A fitted model's guesses for possibly hypothetical materials (not calculations)

ML-r²SCAN+rVV10 with HSE06 band edges run on Co (0001) in contact with GaN (101̄0) finished: electron Schottky barrier = 1.33 eV